The following values are all machine-learning estimates of the named functional's results, rather than calculations or measurements. Some random noise has been added.

The ML-predicted hybrid DFT (HSE06) number for the binding energy of the complex (isolated defects minus complex) for neutral defects of the Se-Zr pair (Se_Ge–Zr_Si) in zinc-blende Si0.5Ge0.5 (ordered mixed crystal) is 1.37 eV.
The ML-predicted hybrid DFT (HSE06) value of the association energy for neutral defects (positive if bound) for a pair made of H on the As site and a Pt interstitial defect in CuAu-I ordered InGaAs₂ (an ordered alloy) is 1.8 eV.
The value we adopt for the ML-predicted hybrid DFT (HSE06) overall binding energy of a monovacancy with one Be and one Mg substituted in its first shell in diamond-cubic Ge (remark: all defects neutral) is 2.5 eV.
Density functional theory with ML-predicted hybrid DFT (HSE06) puts the interstitial trapping energy for germanium containing niobium at an interstitial site attached to a single In4V defect (remark: all defects neutral) at about 1.3 eV.
For the work of adhesion (energy per area to part the interface into relaxed surfaces, leaving the impurity where the energy is lower) for the Pd(111)-on-tugarinovite-structured MoO<sub>2</sub>(-101) interface carrying 12.3 atoms/nm² of aluminum (remark: this method has passed no lab check, and failed one on pairs that react), the ML-predicted r²SCAN+rVV10 value is about 2.33 J m⁻².
The table lists the ML-predicted DFT (r2SCAN) segregation energy (dopant energy at the best interface site minus that inside the semiconductor) for the Bi_Si substitutional defect at the interface of Si(100) with an overlayer of a-Sc<sub>0.9</sub>Al<sub>0.1</sub>O<sub>1.5</sub> (remark: an idealized interface; a learned potential made the glass) as -0.65 eV.
Estimated interface segregation energy (lowest-energy interface site minus semiconductor bulk site) for an interface between Ga and Si(100) containing antimony on the Si sublattice (remark: an idealized interface) (ML-predicted DFT (r2SCAN)): -1.4 eV.
The pair binding energy for neutral pair from neutral constituents (> 0 is attractive) obtained with ML-predicted hybrid DFT (HSE06) for the F(Se)-Be(W) associate in 2H-WSe2 is 2.28 eV.
Based on ML-predicted DFT (r2SCAN), the interface segregation energy (lowest-energy interface site minus semiconductor bulk site) for the Sb_Ge substitutional defect located at the Ge(110)/Pt (fcc) boundary (remark: an idealized interface) is estimated at -1.41 eV.
Turning to V(110) deposited over a sheet density of 5.5e14 sulfur atoms per cm² on fluorite-structured PbF<sub>2</sub>(111) (remark: this method failed a lab check: a work of adhesion's change between two substrates), the ML-predicted r²SCAN+rVV10 work of adhesion (energy per area to part the interface into relaxed surfaces, leaving the impurity where the energy is lower) amounts to 1.1 J m⁻².
